ML-r²SCAN with HSE06 band edges predicts that a Sb vacancy defect in antimonic oxide (No. 19) (remark: further charges may be stable) has a (1+/0) donor level above the valence band of 1.51 eV.

ML-HSE06 gives a Pu vacancy defect in potassium sodium plutonium oxide (K$_{2}$NaPuO$_{5}$) (No. 71) (remark: further charges may be stable) a (1+/0) donor level above the valence band of 1.46 eV.

ML-DD-RSH-CAM predicts that an O vacancy defect in indium niobium oxide (In$_{2}$NbO$_{5}$) (No. 9) (remark: further charges may be stable) has a (1+/0) donor level above the valence band of 1.92 eV.

ML-HSE06 predicts that interstitial Li in lutetium scandium aluminum oxide (LuScAl$_{2}$O$_{6}$) (No. 11) (remark: further charges may be stable) has a (1+/0) donor level above the valence band of 6.36 eV.

ML-r²SCAN with HSE06 band edges predicts that Li on Ca's site in CaAgSb (Pnma) (remark: further charges may be stable) has a (1+/0) donor level above the valence band of 0.01 eV.

ML-HSE06 predicts that interstitial Li in Li2Pt(NpO3)6 (P3) (remark: further charges may be stable) has a (1+/0) donor level above the valence band of 2.05 eV.

ML-HSE06 gives interstitial Li in Ba4Mn3GeS12 (C2/c) (remark: further charges may be stable) a (1+/0) donor level above the valence band of 1.30 eV.

ML-r²SCAN+rVV10 with HSE06 band edges predicts that Sr incorporated on the Rb sublattice in rubidium potassium sulfide (RbKS) (No. 62) (remark: further charges may be stable) has a (1+/0) donor level above the valence band of 3.35 eV.

ML-r²SCAN+rVV10 with HSE06 band edges predicts that Cl incorporated on the O sublattice in lutetium tungsten oxide (Lu$_{6}$WO$_{12}$) (No. 148) (remark: further charges may be stable) has a (1+/0) donor level above the valence band of 3.45 eV.

ML-DD-RSH-CAM gives an O vacancy defect in La$_{2}$Ag$_{2}$O$_{2}$SSe (No. 99) (remark: further charges may be stable) a (1+/0) donor level above the valence band of 2.35 eV.

ML-r²SCAN with HSE06 band edges predicts that Li incorporated on the Ca sublattice in PbCl2-type calcium difluoride (remark: further charges may be stable) has a (1+/0) donor level above the valence band of 1.04 eV.

ML-r²SCAN with HSE06 band edges gives N incorporated on the O sublattice in LaSiBO$_{5}$ stillwellite (No. 144) (remark: further charges may be stable) a (1+/0) donor level above the valence band of 0.61 eV.

ML-r²SCAN with HSE06 band edges gives Sr incorporated on the Ba sublattice in barium aluminum oxide (BaAl$_{4}$O$_{7}$) (No. 62) (remark: further charges may be stable) a (1+/0) donor level above the valence band of 0.92 eV.

ML-HSE06 predicts that Cl incorporated on the O sublattice in Sr$_{2}$HgO$_{2}$I$_{2}$ (No. 12) (remark: further charges may be stable) has a (1+/0) donor level above the valence band of 2.92 eV.

ML-HSE06 predicts that La incorporated on the Ca sublattice in burnt lime (No. 225) (remark: further charges may be stable) has a (1+/0) donor level above the valence band of 5.36 eV.

ML-r²SCAN+rVV10 with HSE06 band edges gives a Hg-on-Se antisite defect in zinc mercury selenide (ZnHg$_{2}$Se$_{3}$) (No. 44) (remark: further charges may be stable) a (1+/0) donor level above the valence band of 0.50 eV.

ML-HSE06 predicts that Br on S's site in Cs2Ni3S4 (P63/mmc) (remark: further charges may be stable) has a (1+/0) donor level above the valence band of 0.95 eV.

ML-HSE06 gives a Mg-on-Ag antisite defect in silver magnesium aluminum sulfide (AgMg$_{2}$AlS$_{4}$) (No. 121) (remark: further charges may be stable) a (1+/0) donor level above the valence band of 3.59 eV.

ML-r²SCAN with HSE06 band edges gives Si incorporated on the Ga sublattice in strontium gallium oxide (Sr$_{5}$Ga$_{6}$O$_{14}$) (No. 14) (remark: further charges may be stable) a (1+/0) donor level above the valence band of 4.72 eV.

ML-DD-RSH-CAM predicts that a Te-on-Zn antisite defect in Zn$_{3}$O$_{2}$Te (No. 9) (remark: further charges may be stable) has a (1+/0) donor level above the valence band of 1.13 eV.

ML-HSE06 predicts that Si incorporated on the Al sublattice in ScAlCO (No. 186) (remark: further charges may be stable) has a (1+/0) donor level above the valence band of 2.19 eV.

ML-HSE06 predicts that N vacancy in CaTiN2 (R-3m) (remark: further charges may be stable) has a (1+/0) donor level above the valence band of 1.05 eV.

ML-HSE06 predicts that interstitial F in Ca3MnF10 (Cmmm) (remark: further charges may be stable) has a (1+/0) donor level above the valence band of 0.75 eV.

ML-HSE06 gives interstitial H in titanium disulphide (No. 166) (remark: further charges may be stable) a (1+/0) donor level above the valence band of 0.67 eV.